Estimates, from a fitted model

# ML-estimated hardness H [GPa]; ML-estimated thermal conductivity [W m⁻¹ K⁻¹]; ML-estimated Debye temperature θ_D [K]
AlSiMo is 8.9, 13, 591
Nb0.9024Ta0.2256Te2 is 2.16, 1.7, 185
MnNbMoPW is 10.1, 13, 353
TmTiIn₄FeSb is 3.37, 12, 232
Ta$_{5}$Sn$_{3}$ is 5.2, 6.6, 246
Ni$_{1.99}$Cu$_{0.01}$Zn$_{0.9}$Fe$_{0.1}$SnS$_{4}$ (I$\bar{4}$, no. 82) is 2.93, 1.8, 293
La5Al3 is 2.25, 4.1, 204
GaY$_{3}$Sb is 4.91, 7.0, 290
Ag$_{3}$F is 0.92, 63, 219
Sc$_{0.96}$Yb$_{0.04}$BO$_{3}$ is 7.7, 18, 686
GeB$_{2}$Mo$_{5}$ is 15.9, 22, 484
Ba$_{3}$Ta$_{3}$N$_{7}$ is 8.8, 3.3, 305
Bi$_{12}$Te (R$\bar{3}$m, no. 166) is 0.277, 5.5, 120
Al8.82Co21.18Cu9.6Fe20.4Ni40 is 2.47, 49, 408
Cs$_{4}$Bi$_{2}$Be is 0.77, 0.58, 97.5
InSiS$_{3}$ (P$\bar{3}$1m, no. 162) is 2.58, 1.7, 248